Predictions of a model fitted to DFT for real and hypothetical materials.

When monoclinic K4Ti3S14 (C2/c, #15) is calculated with ML-r2SCAN meta-GGA, the F_vib(50 K) is 39.8 meV per atom.
When hexagonal Y6Mg3In2Fe6Ge (P-62m, #189) is calculated with ML-r2SCAN meta-GGA, the energy of the lowest-lying plasmon is 13.4 eV.
When orthorhombic Mg3SnSb4Pd6 (Imm2, #44) is calculated with ML-r2SCAN meta-GGA, the imaginary part of the interband dielectric function at 5 eV is 7.01.
We ran ML-r²SCAN+U on tetragonal CrRhNbO6 (P42nm, #102) and found that its minimum plasma frequency is 0.30 eV.
When orthorhombic V16Se15S (Fmm2, #42) is calculated with ML-r2SCAN meta-GGA, the Young's modulus E is 134 GPa.
When ZrMnCoSb (Pmmm) is calculated with ML-r2SCAN meta-GGA, the Fermi-surface rms average of vF is 4.08 ×10⁵ m/s.
When tetragonal Si4GeB12Ru3 (P4mm, #99) is calculated with ML-r2SCAN meta-GGA, the minimum plasma frequency is 1.80 eV.
We ran ML-r2SCAN meta-GGA on tetragonal MgRh2Al (P4/mmm, #123) and found that its imaginary part of the interband dielectric function at 0.5 eV is 24.8.
When monoclinic La2Ca3Pt4 (P21/c, #14) is calculated with ML-r2SCAN meta-GGA, the density of states at the Fermi energy is 0.431 per eV per atom.
When orthorhombic ScAuGaGe (Cmc21, #36) is calculated with ML-r2SCAN meta-GGA, the abs. cross section per particle volume (small sphere in water, 700–1350 nm) is 4.20 μm²/μm³.
We ran ML-r2SCAN meta-GGA on orthorhombic Ca3WO6 (Pna21, #33) and found that its Young's modulus E is 155 GPa.
We ran ML-r²SCAN+rVV10 and r²SCAN on rhombohedral RbNa2I3 (R3m, #160) and found that its polaron-renormalized electron effective mass is 0.54 m_e.